According to ML-DFT (r2SCAN), LaPdSn$_{2}$ [Pmmn] has an interband imaginary permittivity ε″ at 0.5 eV of 41. According to ML-DFT (r2SCAN), TiNi6In [P4/mmm] has an interband imaginary permittivity ε″ at 0.5 eV of 30. At the ML-DFT (r2SCAN) level, La$_{2}$In$_{3}$Ge$_{4}$ [Cmce] shows an interband imaginary permittivity ε″ at 0.5 eV of 64. At the ML-DFT (r2SCAN) level, Ag6AuSb [P4/mmm] shows an interband imaginary permittivity ε″ at 0.5 eV of 79.